Estimated by a model fitted to DFT

At the estimated HSE06 hybrid DFT level, a S<sub>O</sub>-K<sub>i</sub> pair in monoclinic HfO<sub>2</sub> (space group P2<sub>1</sub>/c, No. 14) (remark: shallow levels aren't counted) shows a transition level above valence band (+3/+1) of 1.85 eV.